We used a machine-learned model to estimate what the named method would give for every value below; these are not calculations or measurements. Some random noise has been added.

Next is a vacancy decorated with two N and two Ga on adjacent substitutional sites in Si (remark: all defects neutral), where estimated HSE06 puts the total cluster binding energy at about 7.1 eV.
Within estimated HSE06, the stepwise interstitial binding energy for an interstitial Ti atom bound to a dopant-vacancy complex of composition Be2V in silicon (remark: all defects neutral) comes to 2.6 eV.
In estimated HSE06, the pair binding strength (energy by which the neutral pair lies below its separate neutral constituents) associated with a complex of the Cu-on-Si substitution and a single B atom replacing Ge at nearest-neighbour separation in SiGe is 0.47 eV.
Evaluating the pair binding energy (energy of the isolated neutral defects minus that of the neutral pair) for germanium containing Zn at an interstitial site and the S_Ge substitutional defect as nearest neighbours with estimated HSE06 gives 2.0 eV.
With exchange and correlation described by estimated HSE06, the cluster binding energy (isolated neutral vacancy and dopants minus the neutral cluster) for the Bi2Te2V complex in Si is about 9.05 eV.
